Learned estimates of DFT results for real and hypothetical materials

Cr16Fe4Ta15V5 (space group R32) / ML-DFT (r2SCAN) / mean acoustic wave velocity 3.12 km/s
Al3Sc6Te14 (space group P3) / ML-DFT (r2SCAN) / mean acoustic wave velocity 1.96 km/s
F6O2SbTi (space group P-1) / ML-r2SCAN+U+rVV10 / mean acoustic wave velocity 2.40 km/s
B7Ca2Co5Nb5 (space group R3m) / ML-DFT (r2SCAN) / mean acoustic wave velocity 4.31 km/s